These calculated values have been blurred a little, so none is exact

compound & symmetry & system & method & remark & result \\
\hline
Al2O3 & C2/m & N hopping via vacancies, θ-phase, on O's site, paired with a vacancy of O, charge +1 & approximate r2SCAN & - & migration barrier (along [0 1 0]) 3.11 eV \\
HfZrO4 & Pc & mobile interstitial Li in the +1 charge state, ordered ferroelectric & approximate HSE06 & - & migration enthalpy (along [1 0 0]) 1.11 eV \\
SnO2 & P42/mnm & interstitial Ti diffusion, rutile, charge +4 & approximate r2SCAN & The lowest form's or the saddle's largest moves, in the smaller cell and then in HSE06, add up to over 0.8 Å, so HSE06's value is less sure & migration barrier (along [0 0 1]) 0.48 eV \\
AlAs & - & interstitially diffusing Ru [+2], zinc-blende & approximate r2SCAN & At the highest saddle the closed shell isn't the lowest electronic state; If the spin changes on the way, to 2 unpaired electrons, the barrier in r2SCAN in the smaller cell could be as low as 2.23 eV; If the spin changes on the way, to 4 unpaired electrons, the barrier in r2SCAN could be as low as 2.14 eV; If the spin changes on the way, to 4 unpaired electrons, the barrier in HSE06 could be as low as 2.14 eV & migration barrier (in all three dimensions) 2.33 eV \\
BeO & - & 0 state of the interstitial Co atom, wurtzite, unpaired electrons: 1 & approximate HSE06 & - & migration enthalpy (within the (0 0 1) plane) 0.14 eV \\
GeO2 & P3121 & F atom at an interstitial site carrying total charge +1, α-quartz & approximate r2SCAN & - & migration barrier (along [0 0 1]) 1.1 eV \\
ZnO & P63mc & Pd migration by the interstitial mechanism, wurtzite, charge +1, unpaired electrons: 1 & approximate r2SCAN & - & migration barrier (within the (0 0 1) plane) 0.53 eV \\
hcp Ti & - & W_Ti + V_Ti complex & approximate r2SCAN & - & energy barrier for diffusion (excluding formation) (within the (0 0 1) plane) 0.58 eV \\
GaP & - & +1 state of diffusing Na interstitials, zinc-blende & approximate r2SCAN & - & migration energy (in all three dimensions) 1.88 eV \\
SrTiO3 & I4/mcm & indium migration by the interstitial mechanism, tetragonal, charge +3 & approximate r2SCAN & - & hopping barrier for long-range diffusion (in all three dimensions) 0.27 eV \\
BN & - & Si(i), q = +2, zinc-blende & approximate r2SCAN & - & hopping barrier for long-range diffusion (in all three dimensions) 4.48 eV \\
Ga2O3 & C2/m & Pd_int in charge state +2, β-phase & approximate HSE06 & - & migration enthalpy (along [0 1 0]) 1.6 eV \\
Y2O3 & Ia-3 & P(i) with charge +5, bixbyite & approximate r2SCAN & r2SCAN's barrier changed by -0.50 eV from the smaller supercell to the larger, so it may not be converged in the cell's size & long-range migration barrier (in all three dimensions) 2.28 eV \\
CdTe & - & Na_Cd–V_Cd pair, q = -3, zinc-blende & approximate r2SCAN & The guest and the vacancy have formal charges of one sign, so they may repel, and be kept together only by the definition; In r2SCAN a form with the empty site further from the guest, or the host further rearranged, lies up to 0.2 eV below the lowest compact form & long-range migration barrier (in all three dimensions) 0.57 eV \\
WC-type TaN & - & Ni substituting Ta and migrating via a Ta vacancy & approximate r2SCAN & - & diffusion barrier (within the (0 0 1) plane) 2.86 eV \\
SiC & F-43m & gallium migration by the vacancy mechanism, 3C, on Si's site, paired with a vacancy of Si, charge -2, unpaired electrons: 3 & approximate r2SCAN & The lowest form has the vacancy as far from the guest as the definition allows, so they may repel, and be kept together only by the definition; If the spin changes on the way, to 1 unpaired electrons, the barrier in r2SCAN could be as low as 3.69 eV; If the spin changes on the way, to 1 unpaired electrons, the barrier in HSE06 could be as low as 3.60 eV & kinetic barrier to long-range diffusion (in all three dimensions) 3.8 eV \\
BAs & F-43m & -3 state of Fe_B–V_B pair, zinc-blende, unpaired electrons: 1 & approximate r2SCAN & If the spin changes on the way, to 3 unpaired electrons, the barrier in r2SCAN could be as low as 2.51 eV; In HSE06 the form with 3 unpaired electrons is 0.38 eV lower, and its own barrier is 2.86 eV; In r2SCAN, in the smaller cell, this record's own spin lies at only 2.30 eV at the highest saddle of the path with 3 unpaired electrons & activation energy for migration (in all three dimensions) 3.47 eV \\
β-Si3N4 & - & H(i) with charge -1 & approximate r2SCAN & - & migration barrier (along [0 0 1]) 0.25 eV \\
W & - & F interstitial, bcc & approximate r2SCAN & - & migration energy (in all three dimensions) 0.07 eV \\
HfSiO4 & I41/amd & B interstitial in charge state -1, zircon-type & approximate HSE06 & - & diffusion barrier (along [0 1 0]) 0.74 eV \\
ZnSe & F-43m & diffusing Mo interstitials in the +1 charge state, zinc-blende, unpaired electrons: 1 & approximate r2SCAN & The search reached its limit of time before it had tried every likely hop, so a lower path is likelier than usual; If the spin changes on the way, to 3 unpaired electrons, the barrier in r2SCAN could be as low as 0.98 eV; If the spin changes on the way, to 5 unpaired electrons, the barrier in r2SCAN could be as low as 0.67 eV & kinetic barrier to long-range diffusion (in all three dimensions) 1.15 eV \\
Sc2O3 & - & W_int(+6), bixbyite & approximate r2SCAN & r2SCAN's barrier changed by -1.05 eV from the smaller supercell to the larger, so it may not be converged in the cell's size; In r2SCAN a form with the displaced host atom further from the guest, or the host further rearranged, lies up to 1.3 eV below the lowest compact form & energy barrier for diffusion (excluding formation) (in all three dimensions) 2.02 eV \\
ZrO2 & P21/c & interstitial Li in the +1 charge state, monoclinic & approximate r2SCAN & - & migration barrier (within the (1 0 0) plane) 1.36 eV \\
GaN & - & diffusing Fe interstitials carrying total charge +2, wurtzite, unpaired electrons: 4 & approximate r2SCAN & - & rate-limiting migration barrier (within the (0 0 1) plane) 0.68 eV \\